Approximate values from a learned model for possibly hypothetical materials (not first-principles results)

At the ML-r²SCAN+rVV10 level, hexagonal TaB2(10-11) deposited on cubic CsF(110) (remark: this method failed a lab check) shows a work of interfacial separation of 0.63 J m-2. At the ML-r²SCAN+rVV10 level, fluorite-type NiSi2(111) deposited on orthorhombic SiS2(100) (remark: this method failed a lab check) shows a work of interfacial separation of 0.20 J m-2. At the ML-r²SCAN+rVV10 level, hexagonal Ru(10-10) deposited on tetragonal Na3PaF8(110) (remark: this method failed a lab check) shows a work of interfacial separation of 0.62 J m-2. At the ML-r²SCAN+rVV10 level, Fm-3m LaSb(100) on I-42m V3S(100) (remark: this method failed a lab check) shows a work of interfacial separation of 1.71 J m-2. According to ML-r²SCAN+rVV10, cubic NiAl(111) deposited on monoclinic Ca3V2O8(11-2) (remark: this method failed a lab check) has a work of interfacial separation of 1.40 J m-2. At the ML-r²SCAN+rVV10 level, P3121 Se(10-10) on Fd-3m Ge(100), fit 3 (remark: this method failed a lab check) shows a work of interfacial separation of 1.01 J m-2. According to ML-r²SCAN+rVV10, tetragonal ZrO2(100) deposited on trirutile Bi2MgO6(100) (remark: this method failed a lab check) has a work of interfacial separation of 1.52 J m-2. At the ML-r²SCAN+rVV10 level, cubic ZrRu(100) deposited on cubic AlAs(110) (remark: this method failed a lab check) shows a work of interfacial separation of 2.91 J m-2. At the ML-r²SCAN+rVV10 level, Im-3m Na(110) on Pnma SrV2O6(100) (remark: this method failed a lab check) shows a work of interfacial separation of 1.60 J m-2. At the ML-r²SCAN+rVV10 level, 1T'-MoTe2(001) deposited on orthorhombic PbZrO3(100), lattice match 3 (remark: this method failed a lab check) shows a work of interfacial separation of 0.30 J m-2. At the ML-r²SCAN+rVV10 level, rhombohedral KPrS2(10-14) deposited on rhombohedral InSe(0001) (remark: this method failed a lab check) shows a work of interfacial separation of 0.30 J m-2. At the ML-r²SCAN+rVV10 level, Cmc21 Mg2PN3(100) on Aea2 Si2CN4(100) (remark: this method failed a lab check) shows a work of interfacial separation of 1.65 J m-2. At the ML-r²SCAN+rVV10 level, Fddd Sc2Se3(001) on R-3m NaHF2(01-12) (remark: this method failed a lab check) shows a work of interfacial separation of 0.60 J m-2. At the ML-r²SCAN+rVV10 level, B2 TbMg(100) deposited on tetragonal MoO2(100) (remark: this method failed a lab check) shows a work of interfacial separation of 3.84 J m-2. At the ML-r²SCAN+rVV10 level, orthorhombic SrRuO3(010) deposited on cubic BaF2(110) (remark: this method failed a lab check) shows a work of interfacial separation of 1.26 J m-2. At the ML-r²SCAN+rVV10 level, Cmcm ZrSi2(010) on C2/c Bi2Ti4O11(100) (remark: this method failed a lab check) shows a work of interfacial separation of 1.72 J m-2.